Q: What does ML-r2SCAN+rVV10 give for CaCoNb<sub>2</sub>N<sub>4</sub> [Cmcm]?
A: The G-modulus is 124 GPa.

Q: What does an ML model of a dielectric-dependent hybrid+SOC give for the interface of LaScO<sub>3</sub> with Ca<sub>0.5</sub>Pb<sub>0.5</sub>Sn<sub>0.5</sub>Ti<sub>0.5</sub>O<sub>3</sub>, (001) orientation, at the in-plane lattice constant of Ba<sub>0.5</sub>Pb<sub>0.5</sub>Sn<sub>0.5</sub>Ti<sub>0.5</sub>O<sub>3</sub> (remark: this method failed a lab check)?
A: The CBO (Ca<sub>0.5</sub>Pb<sub>0.5</sub>Sn<sub>0.5</sub>Ti<sub>0.5</sub>O<sub>3</sub> − LaScO<sub>3</sub>) is -1.79 eV.

Q: What does ML-r²SCAN give for Zr5Al21Rh2 [P-4m2]?
A: The enthalpy of formation is -0.49 eV atom⁻¹.

Task: estimate the ML-r2SCAN+rVV10 result for Fr<sub>2</sub>SbHCl<sub>6</sub> [Cm].
Answer: effective mass of holes 2.06 m0

Task: estimate the ML-HSE result for a vacancy on the Se sublattice (VSe) in ordered SnSe<sub>0.5</sub>S<sub>1.5</sub> [Cm] (remark: further charges may be stable).
Answer: (0/1-) charge transition level above the VBM 1.77 eV

Task: estimate the ML-r2SCAN+rVV10 result for the scheelite-type LiYF<sub>4</sub>(101)–Rh(111) interface (remark: this method failed a lab check).
Answer: work of separation 0.54 J/m^2

Q: What does ML-r²SCAN give for the interface between LuB<sub>2</sub> and Ge(110)?
A: The interface energy E<sub>int</sub> is 0.99 J/m^2.

Task: estimate the ML-HSE result for Sr<sub>2</sub>CaMg<sub>2</sub>SnS<sub>6</sub> [P1].
Answer: predicted bandgap 2.50 eV

Q: What does ML-r²SCAN give for DyAg2HSe2 [P21/c] (remark: without LO-TO splitting)?
A: The top zone-centre optical mode is 1060 cm-1.

Task: estimate the ML-r2SCAN+U result for the (210) facet of Ni<sub>2</sub>In<sub>2</sub>O<sub>7</sub> [Fd-3m].
Answer: E<sub>vac</sub> − E<sub>VBM</sub> 6.10 eV

Task: estimate the ML-r²SCAN result for Ti<sub>3</sub>Cu<sub>2</sub>NiPd<sub>2</sub> [P-3m1].
Answer: predicted bandgap 0.00 eV

Task: estimate the ML-r²SCAN result for NaPTeO<sub>5</sub> [P-1].
Answer: effective mass of holes 2.30 m0

Task: estimate the ML-r2SCAN with HSE06's shift result for amorphous B68Sr32 oxide (remark: a learned potential made the glass; this method failed a lab check).
Answer: predicted optical band gap (Tauc) 6.57 eV

Q: What does ML-r²SCAN give for glassy Co–Fe–B (60 at.% Co, 29 at.% Fe and 11 at.% B) (remark: a learned potential made the glass)?
A: The dens. is 8.23 g/cc.

Task: estimate the ML-r2SCAN+U result for a neutral vacancy on the F sublattice (v<sub>F</sub>) in Cs<sub>2</sub>VOF<sub>4</sub>·H<sub>2</sub>O [C2/c] (fluorine chemical potential at its upper limit).
Answer: E<sub>f</sub> 4.54 eV

Task: estimate the ML-r2SCAN+rVV10 result for Au(111) on NbSi2(0001) (C40 structure) (remark: this method failed a lab check).
Answer: work of separation 2.71 J/m^2